# Surrogate-model predictions for real and hypothetical materials (not simulated directly)

| Compound | Space group | Case | Method | Migration barrier [eV] |
|---|---|---|---|---|
| Mn₃Ge | Pm-3n | interstitial Mn (Mnᵢ) diffusion, path: the easiest | ML-r²SCAN on a learned potential's paths | 0.52 |
| Ba₂S₃ | Pnma | S vacancy diffusion, ion charge: -2, path: the easiest | ML-r²SCAN+rVV10 on a learned potential's paths | 0.67 |
| Nb₁₀BaSiO₁₉ | P6₃ | Ba vacancy diffusion, ion charge: 2, path: the easiest | ML-r²SCAN on a learned potential's paths | 3.30 |
| lanthanum gallate (LaGaO₃) | Pnma | O vacancy diffusion, ion charge: -2, path: the easiest | ML-HSE06 on a learned potential's paths | 0.35 |